Every entry in this file is a machine-learned estimate of what the listed functional would return, not a calculated or measured result. Some random noise has been added.

What does surrogate r²SCAN+rVV10 give for the separation energy per unit area (after relaxation, impurity kept on the side that minimizes the energy) of the Mg(0001)/W-terminated tungsten carbide-type WC(0001) boundary decorated with sulfur at 4.6 atoms per nm² (remark: this method has passed no lab check, and failed one on pairs that react)? 1.32 J/m^2.
The pair binding strength (energy by which the neutral pair lies below its separate neutral constituents) obtained with surrogate HSE06 for one bismuth atom in place of a host Te atom and a vacancy left by a missing Mo atom on neighbouring sites in MoTe2 monolayer is about 1.3 eV.
For W(110) on C-terminated ζ-Fe2N-type W2C(110) with an amount of magnesium equivalent to 3/4 ML between them (remark: this method has passed no lab check, and failed one on pairs that react), surrogate r²SCAN+rVV10 gives the relaxed adhesion energy (work per area to split the interface, minimized over which surface keeps the impurity) as 2.89 J/m^2.
When substitutional silicon on the Ge site at the plane of contact between Na and Ge(110) (remark: an idealized interface) is treated with surrogate r2SCAN, the segregation energy per dopant atom is -0.02 eV.
For the gold-tantalum pair (Au_i–Ta_Si) in zinc-blende SiGe (F-43m, compositionally ordered alloy), surrogate HSE06 gives the binding energy E_b (neutral defects, energy cost of separating the pair) as 3.5 eV.
Result for CoAl(110) on V-terminated aluminium diboride-type VB2(0001) with 7.1e14 atoms/cm² of manganese trapped beneath the film (remark: this method has passed no lab check, and failed one on pairs that react), surrogate r²SCAN+rVV10 level, relaxed separation work (lower of the values for leaving the impurity on the film or on the substrate): 3.9 J/m^2.
Density functional theory with surrogate HSE06 puts the binding energy (energy cost of separating the pair) for neutral pair from neutral constituents for a Cr–Cu defect pair (Crᵢ–Cuᵢ) in diamond-cubic Ge (Fd-3m) at about 1.0 eV.
Surrogate r2SCAN interfacial segregation energy for the Ti5Sn3/Si(111) interface with an interstitial copper atom (remark: an idealized interface): -2.1 eV.
When a vacancy–tantalum defect pair (V_{Ge}–Ta_{Ge}) in zinc-blende SiGe (ordered alloy) is treated with surrogate HSE06, the pair binding energy (neutral pair from neutral constituents, positive if bound) is about 2.58 eV.
Next is Al(001)/cubic perovskite-type SrVO3(110) with hydrogen at a coverage of 0.19 ML between film and substrate (remark: not checked against measurements), where surrogate r2SCAN puts the relaxed work of separation (impurity left on the energetically preferred surface) at 1.1 J/m^2.
We consider the Li_Ge-Fe_Ge complex in zinc-blende SiGe (an ordered alloy), for which the surrogate HSE06 association energy (positive means attraction) for neutral pair from neutral constituents is 0.81 eV.
Method: surrogate HSE06; property: E_b for neutral pair from neutral constituents (positive if bound); structure: As on Y's site next to interstitial Ni in cubic Y2O3 (Ia-3); value: 2.3 eV.
The short answer is that the surrogate r2SCAN work of adhesion (energy per area to part the interface into relaxed surfaces, leaving the impurity where the energy is lower) for TaN(110) (rock salt type) coated with In(101), with 12.9 atoms of sulfur per square nanometre at the boundary (remark: not checked against measurements) is 1.15 J/m^2.
